Learned estimates of DFT results for known or invented materials (not calculations)

With ML-DFT-r2SCAN, we obtain for the (0001) surface of Au2Al2O (space group R-3m) a surface energy of 0.74 J/m2. With ML-HSE06 on a learned potential's paths, we obtain for migration of the Fr interstitial in trigonal francium gold sulfide (FrAu3S2) (space group P-3m1, No. 164) (ion charge: 1, path: the easiest) a migration barrier of 0.32 eV. Calculations on Sb (0001)/single-layer WSe2 with ML-r2SCAN+rVV10 with HSE06 band edges (remark: this method failed a lab check) yield an electron barrier of 0.60 eV. With ML-r2SCAN+rVV10, we obtain for amorphous Si0.77P0.13Nb0.05Mg0.05O2.04 (remark: a learned potential made the glass) a density of 2.39 g/cm³. With ML-r2SCAN+rVV10, we obtain for the CoTe bilayer (remark: this method failed a lab check) a work of separation of 0.368 J/m². Calculations on amorphous W91Fe9 oxide with ML-r2SCAN+rVV10 (remark: a learned potential made the glass) yield a formation energy of -2.22 eV/atom. Calculations on HfRh3 on Si(111) with ML-DFT-r2SCAN yield an interface energy of -1.09 J/m². Calculations on HfSi2SnPt4 (space group Pmmn) with ML-DFT-r2SCAN yield a phonon-limited resistivity at 300 K of 28.6 μΩ cm. Calculations on the (10-11) surface of AlSb3O6 (space group R-3) (from the bulk band edges) with ML-r2SCAN+U yield an ionization energy of 5.70 eV. With ML-DFT-r2SCAN, we obtain for tetragonal Y2NpSc10In8Co2 (space group P4/mmm, No. 123) a shear modulus of 43.0 GPa. Calculations on a Ba vacancy in triclinic BaLuHO2 (space group P1, No. 1) (at the chemical potential limit most favorable to the defect) with ML-r2SCAN with HSE06 band edges (remark: further charges may be stable) yield a formation energy with Fermi level in mid gap of 1.00 eV. Calculations on tetragonal lanthanum lead oxide (La4Pb2O) (space group I4/mmm, No. 139) with ML-DFT-r2SCAN yield a plasma frequency of 2.30 eV. With ML-r2SCAN+rVV10, we obtain for a Ta (110) coating on scheelite-type LiYF4 (112) (remark: this method failed a lab check) a work of separation of 0.77 J/m². Calculations on amorphous Ge33Se21Si23Te23 with an ML model of a learned potential yield a density of 4.36 g/cm³. With ML-r2SCAN+rVV10 with HSE06 band edges, we obtain for the BiFeO3 (11-20)/Si (110) heterojunction, coincidence cell 2 a valence offset (film less substrate) of -2.03 eV. Calculations on Ge3PbSe2S2 (space group P-1) with ML-DFT-HSE06 yield an estimated band gap of 1.57 eV. Calculations on rhombohedral potassium barium chromium oxide (K2BaCr2O8) (space group R-3m, No. 166) with ML-DFT-r2SCAN yield an electronic permittivity of 3.13. With ML-DFT-r2SCAN, we obtain for hexagonal Ba6Ta2NbAl2RhO18 (space group P6_3/mmc, No. 194) (remark: without LO-TO splitting) a highest zone-center phonon frequency of 891 cm-1. Calculations on a S vacancy in orthorhombic ZnGeS3 (space group Cmcm, No. 63) (at the chemical potential limit most favorable to the defect) with ML-r2SCAN with HSE06 band edges (remark: further charges may be stable) yield a formation energy with Fermi level in mid gap of 0.82 eV. With ML-DFT-r2SCAN, we obtain for the (001) face of orthorhombic GaSbS (space group Pnma, No. 62) an ionization energy of 5.51 eV. Calculations on single-layer WSe2 with an amorphous ZrYO3 overlayer with ML-r2SCAN with hybrid band edges (remark: a learned potential made the glass; this method failed a lab check) yield an electron barrier of 2.30 eV. Calculations on orthorhombic barium nickel oxide (Ba4NiO5) (space group Immm, No. 71) with ML-r2SCAN+U yield a bulk modulus of 82 GPa. Calculations on a film of ZrMo2 on Si (110), with Ga segregation with ML-r2SCAN with HSE06 band edges (remark: this method failed a lab check) yield an electron barrier of 0.41 eV. Calculations on the AlxGa1−xAs (x = 0.5)/GaAs1−xSbx (x = 0.25) heterojunction (substrate: Ge(110)) with ML-HSE06 + SOC (remark: this method failed a lab check) yield an electron barrier from the first layer into the second of -0.28 eV.